crystal  symmetry  system  functional  remark  formation energy with the Fermi level at midgap [eV]
ordered Mg0.5Cd0.5S  Pmn21  S interstitial, under the most favorable growth conditions for the defect  ML-r2SCAN+rVV10 with HSE06 band edges  further charges may be stable  1.32